crystal; functional; valence offset (film less substrate) [eV]
Sc₄C₃(110) on top of Ba₃W₂O₉(11-23); ML-r2SCAN+rVV10 with HSE06 band edges; 4.55
F-43m SiGe(110) on P21/m ZrSe3(001); ML-r2SCAN+rVV10 with HSE06 band edges; 0.42
Pnma GeSe(100) on Cmcm Ta3N5(001); ML-r2SCAN+rVV10 with HSE06 band edges; 0.97
Cu₃TaTe₄(110) on top of cubic GeTe(100); ML-r2SCAN+rVV10 with HSE06 band edges; -0.48
Ba₂OTe(001) on top of rhombohedral BaTiO₃(11-20); ML-r2SCAN+rVV10 with HSE06 band edges; 2.47
InGaSb₂(100) [zincblende (110)] on top of SrBiO₃(10-1); ML-r2SCAN+rVV10 with HSE06 band edges; 0.86
SnO₂(100) on top of ZnO(0001)A; ML-r2SCAN+rVV10 with HSE06 band edges; -0.92
RbH(110) on top of IrSb₂(010) [Pnnm]; ML-r2SCAN+rVV10 with HSE06 band edges; -1.52